strontium hydroxychloride [Pnma], O vacancy, at the allowed chemical potentials that minimize its formation energy | ML-r2SCAN+rVV10 with HSE06 band edges (remark: further charges may be stable) | energy of defect formation with the Fermi level at the gap centre 1.7 eV
Li8N2O [I4_1md], Li vacancy, at the allowed chemical potentials that minimize its formation energy | ML-r2SCAN with HSE06 band edges (remark: further charges may be stable) | energy of defect formation with the Fermi level at the gap centre 0.4 eV
BaSc2SiSe2S4 [P4mm], F on S's site, in the growth that favours it most | ML-r2SCAN+rVV10 with HSE06 band edges (remark: further charges may be stable) | energy of defect formation with the Fermi level at the gap centre 0.5 eV
ordered Mg0.8Zn0.2Se [R3m], F at the Se position | an ML model of the study of a defect (r2SCAN+rVV10, against HSE06's band edges) (remark: further charges may be stable) | E_form (mid-gap Fermi level, growth conditions favoring the defect) 1.0 eV
Ra2GeO4 [P2_1/c], O interstitial, at the allowed chemical potentials that minimize its formation energy | ML-r2SCAN with HSE06 band edges (remark: further charges may be stable) | energy of defect formation with the Fermi level at the gap centre 1.6 eV
sodium sulfide [Fm-3m], Cl interstitial defect, at the allowed chemical potentials that minimize its formation energy | ML-r2SCAN with HSE06 band edges (remark: further charges may be stable) | energy of defect formation with the Fermi level at the gap centre 1.6 eV
Cu2SiTe3 [Cc], Cr at the Cu position, at the allowed chemical potentials that minimize its formation energy | ML-r2SCAN+rVV10 with HSE06 band edges (remark: further charges may be stable) | energy of defect formation with the Fermi level at the gap centre 1.6 eV
tin disulfide [Cmce], H interstitial defect | an ML model of the study of a defect (r2SCAN+rVV10, against HSE06's band edges) (remark: further charges may be stable) | E_form (mid-gap Fermi level, growth conditions favoring the defect) 0.4 eV
In2Cd3Se6 [R3], Co at the Cd position, at the allowed chemical potentials that minimize its formation energy | ML-r2SCAN+rVV10 with HSE06 band edges (remark: further charges may be stable) | energy of defect formation with the Fermi level at the gap centre 0.2 eV
As2MgNbO6 [R-3], antisite Nb on the Mg sublattice, at the allowed chemical potentials that minimize its formation energy | ML-r2SCAN with HSE06 band edges (remark: further charges may be stable) | energy of defect formation with the Fermi level at the gap centre 2.5 eV
Ca2YGaO5 [Ima2], Y on Ga's site, in the growth that favours it most | ML-r2SCAN with HSE06 band edges (remark: further charges may be stable) | energy of defect formation with the Fermi level at the gap centre 1.2 eV
Ba4In2Te2S5 [P4/mbm], Cd on In's site, in the growth that favours it most | ML-r2SCAN+rVV10 with HSE06 band edges (remark: further charges may be stable) | energy of defect formation with the Fermi level at the gap centre -0.1 eV